Estimates, from a fitted model

# ML-estimated fundamental band gap [eV]; ML-estimated volume per atom [Å³]; ML-estimated formation enthalpy [eV/atom]; ML-estimated thermal conductivity λ [W/(m K)]
AlCu3TiS4 | 1.88 18.19 -0.90 2.20
Sm4HoFeO9 | 2.44 13.69 -3.44 2.14
V0.6P1.4O5 | 2.67 12.65 -2.36 3.46
Lu1.98Sc0.02S3 [#167] | 3.24 23.6 -2.28 4.15
YbTa7Cd6O25 | 3.77 12.57 -2.64 1.81
TlYTe0.4S1.6 | 1.73 27.2 -1.57 1.06
Rh0.01TeSn0.99 | 0.22 31.6 -0.30 3.54
TlIn4Ge2SbTe4 | 0.49 30.0 -0.26 0.65
Zn3Te2S | 2.35 25.0 -0.73 4.42
Cd3PO4Cl | 3.66 15.28 -1.73 1.88
K2VAgWS6 | 1.19 24.1 -0.96 0.91
NbBiS4 | 1.10 22.6 -0.69 1.33
Sr6SbC3N7 | 2.58 19.07 -0.88 1.90
Na3InP1.95As0.05 | 1.44 23.4 -0.51 1.69
Y0.08Ho0.92NbO4 | 4.84 12.28 -3.45 2.61
Si0.85TePb0.15 | 0.89 28.3 -0.18 1.26
Na2Mg0.12Cu1.88Te3O9 | 2.51 14.54 -1.30 1.76
Fe2MoN0.24P11.76 [Pbcn] | 0.22 14.32 -0.38 11.4
Rb3TaSe4 | 2.68 35.9 -1.29 0.76
K0.08Na0.92FeW2O8 | 2.28 13.43 -2.11 2.67
ReH5O6 | 4.05 10.79 -1.18 1.86
V3P2O9 | 1.09 11.11 -2.59 4.70
Bi1.5Sb0.5Te2.39Se0.61 | 0.21 32.2 -0.18 0.91
Rb2Pb3C3O9F2 | 4.28 15.54 -1.77 0.82
Cs2Sn2.6Ge0.4Sb2S10 | 2.27 28.5 -0.67 0.58
Ca2CoAg2(SeO)2 | 1.58 16.96 -1.51 1.47
Cu2Sn0.59Si0.41S3 | 1.41 19.11 -0.48 1.67
KPrGeS4 | 3.16 26.0 -1.48 1.16
Ba0.366Eu1.464Ta15O32 | 0.36 12.37 -2.98 2.81
Li0.96S0.04GaTe2 | 2.12 28.9 -0.71 3.56
LiAlSiSe4 [#82] | 3.44 23.8 -0.97 2.02
Cd0.76Zn0.24O | 2.51 12.40 -1.42 4.94